## hexagonal GaS(0001) grown on cubic SiGe(110)
ML-r2SCAN+rVV10 results
shortest distance across: 3.55 Å